{"compound": "ZnS (110) [F-43m] grown on ZrOS (110) [P2_13], coincidence cell 2", "method": "ML-r2SCAN+rVV10 with HSE06 band edges", "ΔEv (ZnS relative to ZrOS) [eV]": 0.54}
{"compound": "GaAs with an a-Ti0.8Ba0.2O1.8 overlayer", "method": "ML-r2SCAN with hybrid band edges, after melting in r2SCAN", "remark": "this method failed a lab check", "electron injection barrier [eV]": 1.03}
{"compound": "R-3m RbPrSe2(10-14) on Fm-3m Cu(100), fit 3", "method": "ML-r2SCAN+rVV10", "remark": "this method failed a lab check", "W_sep [J/m^2]": 1.14}
{"compound": "BaCa4Cr3Sb3Au42", "space_group": "C2", "system": "(11-1) facet", "method": "ML-RPBE", "RPBE Ead(CO) [eV]": -0.61}
{"compound": "GeAs2Se4", "space_group": "R-3m", "system": "C at the As position (C(As))", "method": "an ML model of the study of a defect (r2SCAN+rVV10, against HSE06's band edges)", "remark": "further charges may be stable", "mid-gap defect formation energy in the most favourable chemical-potential limit [eV]": 1.86}
{"compound": "Li3GaAs2", "space_group": "Ibam", "system": "(121) surface", "method": "ML-r2SCAN", "ionization energy [eV]": 3.88}
{"compound": "BaTiO3–KTa0.75Sb0.25O3 heterointerface, strained to KTa0.5Nb0.5O3 (001)", "method": "an ML model of a dielectric-dependent hybrid + SOC", "remark": "this method failed a lab check", "ΔEc (KTa0.75Sb0.25O3 relative to BaTiO3) [eV]": 0.36}
{"compound": "nickel iridium fluoride NiIrF6", "space_group": "R-3", "method": "ML-r2SCAN+U and HSE06", "electronic part of the relative permittivity (εel)": 2.84}
{"compound": "V3SeS9", "space_group": "F-43m", "method": "ML-rev-vdW-DF2", "estimated bandgap [eV]": 0.00}
{"compound": "Mn2V2SiWC2", "space_group": "P6_3/mmc", "method": "ML-r2SCAN", "estimated bandgap [eV]": 0.00}
{"compound": "FrCsCaAgF6", "space_group": "P1", "method": "ML-r2SCAN+U", "effective hole mass [m₀]": 8.4}
{"compound": "Pt3Sn (111)/fluorite-type NiSi2 (110) interface", "method": "ML-r2SCAN+rVV10", "remark": "this method failed a lab check", "W_sep [J/m^2]": 2.96}